Predictions of a model fitted to DFT for real and hypothetical materials (not first-principles results).

OsMo7S16 (Cm) | ML-HSE06+D3 | predicted band gap 0.78 eV
Ga<sub>8</sub>Si<sub>2</sub>Ge<sub>3</sub>Se<sub>15</sub>O<sub>2</sub> (C2/m) | ML-r²SCAN and r²SCAN+rVV10 | high-frequency relative permittivity 6.76
BeSiP<sub>2</sub> (Pna2<sub>1</sub>), (010) face | ML-DFT (r2SCAN) | surface energy 1.10 J/m²
KNbO3/AgTa0.5Nb0.5O3 on YInO3(001) | an ML model of a dielectric-dependent hybrid + spin-orbit coupling (remark: this method failed a lab check) | hole barrier from KNbO<sub>3</sub> into AgTa<sub>0.5</sub>Nb<sub>0.5</sub>O<sub>3</sub> -0.52 eV
UZrN<sub>2</sub> (R-3m) | ML-DFT (r2SCAN) | shear modulus G 126 GPa
Gd2Sn2O7 (Fd-3m) | ML-DFT (r2SCAN) | bulk elastic modulus 185 GPa
MnS(SeS<sub>4</sub>) (C2/c) | ML-r²SCAN+U and HSE06 | ε<sub>s</sub> 8.9
Rh<sub>2</sub>Ni<sub>2</sub>O<sub>7</sub> (Amm2) | ML-r²SCAN+U | bulk elastic modulus 182 GPa